# Learned estimates of DFT results for possibly hypothetical materials (not first-principles results)

Within ML-r2SCAN meta-GGA, Ti4ZrGa in C2/m is found to have a spectral width of the indefinite-permittivity range of 0.000 eV.

orthorhombic Tb2SiB2O8 in No. 60 was studied in ML-r2SCAN shifted to the HSE06 gap, where its static index of refraction (electronic only) equals 1.78.

RhIrAl4Ge2 in P-6m2 was studied in ML-r2SCAN meta-GGA, where its position of the reflectivity dip equals 464 nm.

triclinic UPCl10 in No. 2 was studied in ML-r2SCAN+rVV10 shifted to the HSE06 gap, where its 589 nm absorption coefficient due to k-conserving transitions equals 0.0 per μm.

Within ML-r2SCAN meta-GGA, tetragonal LaPdAs2 in No. 129 is found to have a root-mean-square Fermi velocity of 4.22 ×10⁵ m/s.

Within ML-HSE06 hybrid DFT, lanthanum at the calcium position in orthorhombic calcium magnesium silicide (CaMgSi) in No. 62 (remark: further charges may be stable) is found to have a donor level (+/0) below Ec of 0.02 eV.

Within ML-r2SCAN+rVV10, amorphous In–Sn–W–Mg–O (20.1 at.% In, 7.4 at.% Sn, 6 at.% W, 1.8 at.% Mg and 64.7 at.% O) (remark: a learned potential made the glass) is found to have an average bond distance of 2.084 Å.

orthorhombic Ti3Au in No. 39 was studied in ML-r2SCAN meta-GGA, where its ρ equals 8.56 g cm⁻³.

orthorhombic HfPd6Ta5 in No. 65 was studied in ML-r2SCAN meta-GGA, where its unscreened free-carrier plasma energy ħω_p equals 5.44 eV.

Within ML-r2SCAN meta-GGA, orthorhombic Y6IrZn5 in No. 65 is found to have a visible light transmission (VLT) through a 10 nm film of 30.3 %.

Within ML-r2SCAN meta-GGA, Co8AgAl2 in Immm is found to have a bulk resistivity × electron mean free path of 11.6 ×10⁻¹⁶ Ω m².

Within ML-r2SCAN+U, CaLaF6 in P-1 is found to have a DOS effective mass md* of the conduction band of 16.0 m_e.

Within ML-r2SCAN+rVV10, amorphous Zn–In–Sn–O (21.3 at.% Zn, 17.8 at.% In, 4.3 at.% Sn and 56.6 at.% O) (remark: a learned potential made the glass) is found to have an average bond distance of 2.077 Å.

trigonal ordered BaSr1.5Ca0.5BeSi2O8 in No. 156 was studied in ML-r2SCAN meta-GGA, where its single-crystal elastic constant C11 equals 189 GPa.

Within ML-r2SCAN meta-GGA, cubic La21Mn8C12Au7 in No. 225 is found to have an average acoustic velocity of 2.40 km s⁻¹.

triclinic As2V2O7 in No. 1 was studied in ML-r2SCAN shifted to the HSE06 gap, where its static index of refraction (electronic only) equals 2.05.